Rough figures, taken from calculations and perturbed at random.

For reference, the approximate HSE06 E_b for neutral defects (positive = bound) for an aluminum-on-germanium substitution neighboring an yttrium-on-germanium substitution in alpha-quartz GeO2 (#152) (remark: Al_Ge–Y_Ge can rearrange into a lower defect; Y_Ge can rearrange into a lower defect) is about 2.36 eV.
The approximate r2SCAN+rVV10 with HSE06 band edges prediction for the valence band lineup (PtTe2 measured from CdCl2) of CdCl2 on PtTe2 (remark: this method failed a lab check: barrier for holes) is about 4.23 eV.
Q: What is the approximate r²SCAN segregation free energy at grain boundaries (ΔF_seg) for P in Au at 450 K? A: about -0.7 eV.
In the approximate HSE06 description of P on Si's site next to a vacancy of Si in HfSiO4 (I41/amd) (remark: P_Si–v_Si(-3) may not be converged; P_Si–v_Si can rearrange into a lower defect; v_Si(-4) may not be converged; v_Si can rearrange into a lower defect), the E_b for P_Si^{+1} + V_Si^{-4} → (P_Si–V_Si)^{-3} (positive = bound) is 0.66 eV.
In approximate r2SCAN+rVV10 with HSE06 band edges, the conduction band lineup (TiNBr measured from Bi2Te2S) associated with a TiNBr/Bi2Te2S heterobilayer (remark: unreliable, as it has next to no gap) is -0.29 eV.
Applied to a SbI3/PbFI heterobilayer (remark: this method failed a lab check: barrier for holes), approximate r2SCAN+rVV10 with HSE06 band edges gives the valence band lineup (PbFI measured from SbI3) as about -0.61 eV.
Result for the Sc-for-Ga or Sc-for-In substitution at the heterointerface of In0.25Ga0.75As on (001)-oriented GaAs (at a coverage of 1.56 × 10¹⁴ atoms cm⁻²), approximate HSE06 level, band offset shift (In0.25Ga0.75As − GaAs): 0.0 eV.
The E_mig for 3D diffusion that approximate HSE06 assigns to sulfur hopping between interstitial positions in tetragonal O3SrTi (#140, charge state 0) is 0.04 eV.
[approximate r²SCAN] The highest solute-jump saddle-point energy E_sp for carbon-vacancy-assisted migration of carbon-site bismuth in diamond-cubic C (#227, charge state -1) (remark: r2SCAN's barrier changed by -0.99 eV from the smaller supercell to the larger, so it may not be converged in the cell's size) is 10.39 eV.
With approximate r²SCAN, the (-2/+2) transition level above the valence band for a nitrogen-on-oxygen substitution neighboring a nitrogen-on-oxygen substitution in anatase O2Ti (remark: a level of N_O–N_O may be missing) is 2.54 eV.
With approximate HSE06 (VASP, unrelaxed), the ΔSBH for electrons for Sn substituting for Si in the film (site 22, 8 Ti and 2 Si neighbors) of the amorphous Ti0.50Si0.50/Si contact (wide sample 4) is about 0.19 eV.
If you need the energy on the P site in the fourth atomic layer of InP relative to the main interface site for the N-for-As or N-for-P substitution at the heterointerface of In0.5Al0.5As on (001)-oriented InP (at a coverage of 1.43 × 10¹⁴ atoms cm⁻²), approximate r²SCAN gives 0.31 eV.
At the approximate r2SCAN+rVV10 with HSE06 band edges level, the valence band lineup (Pb2ZrTiO6 measured from ZnAl2O4) for Pb2ZrTiO6(110) [perovskite (100)] deposited on ZnAl2O4(100) is about 1.34 eV.
